Task: estimate the ML-DFT (r2SCAN) result for LaAuAl (Pbcm).
Answer: spectral reflectance R(λ) at 633 nm 56.2 %